{"compound": "non-crystalline Al0.35Hf0.26Sr0.25Zr0.14O1.575", "method": "ML-r2SCAN", "remark": "a learned potential made the glass", "total dielectric constant (electronic + ionic)": 14}
{"compound": "amorphous Zn52In38Sn10 oxide", "method": "ML-r2SCAN", "remark": "a learned potential made the glass", "total dielectric constant (electronic + ionic)": 15}
{"compound": "non-crystalline Ga33Ge43Te24", "method": "ML-r2SCAN", "remark": "a learned potential made the glass", "total dielectric constant (electronic + ionic)": 20}
{"compound": "non-crystalline W0.51Y0.28Ta0.21O2.475", "method": "ML-r2SCAN", "remark": "a learned potential made the glass", "total dielectric constant (electronic + ionic)": 13}
{"compound": "amorphous Fe46Ta41Ti13 oxide", "method": "ML-r2SCAN", "remark": "a learned potential made the glass", "total dielectric constant (electronic + ionic)": 19}
{"compound": "non-crystalline Ta0.74In0.12Al0.09Zn0.05O2.215", "method": "ML-r2SCAN", "remark": "a learned potential made the glass", "total dielectric constant (electronic + ionic)": 17}
{"compound": "non-crystalline Si0.5Ti0.41Y0.09O1.955", "method": "ML-r2SCAN", "remark": "a learned potential made the glass", "total dielectric constant (electronic + ionic)": 10}
{"compound": "non-crystalline Si0.81B0.15P0.04O1.945", "method": "ML-r2SCAN", "remark": "a learned potential made the glass", "total dielectric constant (electronic + ionic)": 3.7}